Surrogate-model predictions for possibly hypothetical materials (not calculations)

| Compound | Symmetry | Case | Theory | Remark | Result |
|---|---|---|---|---|---|
| Si<sub>2</sub>Se | P-1 | (001) surface plane | ML-r²SCAN+U+rVV10 | - | VBM depth below vacuum 4.9 eV |
| amorphous Mg0.8Al0.2O1.1 on AlGaAs2 | - | - | ML-r²SCAN with hybrid band edges | a learned potential made the glass; this method failed a lab check | electron tunneling barrier 1.0 eV |
| Al | Im-3m | dilute Zr solute | ML-r2SCAN meta-GGA | - | enthalpy of solution from the pure element -1.2 eV |
| Si<sub>4</sub>Os<sub>8</sub>Se<sub>3</sub>S<sub>9</sub> | P-1 | - | ML-r²SCAN+rVV10 | - | m<sub>h</sub>* 0.9 m0 |
| VSb<sub>2</sub>/AlGaN<sub>2</sub>(10-10) | - | - | ML-r²SCAN with HSE06 band edges | this method failed a lab check | φ<sub>Bn</sub> 1.5 eV |
| In0.25Al0.125Ga0.625As/InP on Ge(110) | - | - | ML-HSE06 + spin-orbit coupling | this method failed a lab check | VBM of In<sub>0.25</sub>Al<sub>0.125</sub>Ga<sub>0.625</sub>As relative to InP 0.3 eV |
| NaCu7NiP3 | P4mm | - | ML-r2SCAN meta-GGA | - | modulus of rigidity 39 GPa |
| Zn<sub>2</sub>NaRb<sub>3</sub>H<sub>8</sub> | P-1 | - | ML-r2SCAN meta-GGA | - | high-frequency dielectric constant 2.8 |
| NbPd6Ga5 | Cmmm | - | ML-r2SCAN meta-GGA | - | ω<sub>p</sub> 4.0 eV |
| CoSi<sub>4</sub>Ni<sub>7</sub>Ge<sub>4</sub> | C2 | - | ML-r2SCAN meta-GGA | - | modulus of rigidity 78 GPa |
| Lu<sub>2</sub>BaO<sub>4</sub> | Pnma | - | ML-r2SCAN meta-GGA | without LO-TO splitting | highest optical phonon frequency at Γ 585 cm⁻¹ |
| a-Ta<sub>19.3</sub>Bi<sub>4.2</sub>W<sub>3.6</sub>Al<sub>3</sub>O<sub>69.9</sub> | - | - | ML-r²SCAN+rVV10 | a learned potential made the glass | density ρ 7.1 g/cm3 |
| a-Ge<sub>25</sub>In<sub>4.1</sub>Si<sub>3.4</sub>Ga<sub>1.7</sub>O<sub>65.7</sub> | - | - | ML-r²SCAN with HSE06's shift | a learned potential made the glass; this method failed a lab check | estimated optical band gap E<sub>g</sub> from the Tauc plot 4.2 eV |
| CsO_x-inserted amorphous SiO<sub>2</sub>/HfO<sub>2</sub> at a cation dose of 10.9×10¹⁴ cm⁻² | - | - | ML-r2SCAN meta-GGA | a learned potential made the glass; this method failed a lab check; the HfO2 is largely crystalline | V<sub>t</sub> shift -2.19 V |
| ReSi/InGaAs<sub>2</sub>(001) | - | - | ML-r²SCAN with HSE06 band edges | this method failed a lab check | φ<sub>Bn</sub> 0.0 eV |
| ZnCdS<sub>2</sub> | Pmc2<sub>1</sub> | Pa replacing Cd (Pa<sub>Cd</sub>), under the most favorable growth conditions for the defect | ML-r²SCAN with HSE06 band edges | further charges may be stable | defect formation enthalpy with the Fermi energy at midgap 1.0 eV |